# Surrogate-model predictions for materials that may not exist (not first-principles results)

Ba2F8MgZn (space group P2/c) (at T = 300 K) was studied in ML-r2SCAN, where its isotopically pure lattice thermal conductivity equals 1.3 W/(m K).
Within ML-r2SCAN+rVV10, ordered Ge0.5Si0.5Se2 (space group Aea2) (at T = 300 K) is found to have an isotopically pure lattice thermal conductivity of 2.4 W/(m K).
Cl6Cs6F12Pb2Ti (space group P-1) (at T = 300 K) was studied in ML-r2SCAN+rVV10, where its isotopically pure lattice thermal conductivity equals 0.4 W/(m K).
HoAgTe2 (space group P-421m) (at 300 K) was studied in ML-r2SCAN+rVV10, where its isotopically pure lattice thermal conductivity equals 1.2 W/(m K).
Within ML-r2SCAN, Ca2O9Si3Sr (space group P-1) (at T = 300 K) is found to have an isotopically pure lattice thermal conductivity of 2.7 W/(m K).
Within ML-r2SCAN+rVV10, KMnP (space group P4/nmm) (at T = 300 K) is found to have an isotopically pure lattice thermal conductivity of 7 W/(m K).
Within ML-r2SCAN, Al8SbP7 (space group F-43m) is found to have a mean lattice thermal conductivity with one isotope of each element at 300 K by the Boltzmann equation in r2SCAN of 47 W/(m K).
Within ML-r2SCAN+U, BaGa2O14P4 (space group P-1) (at T = 300 K) is found to have an isotopically pure lattice thermal conductivity of 4 W/(m K).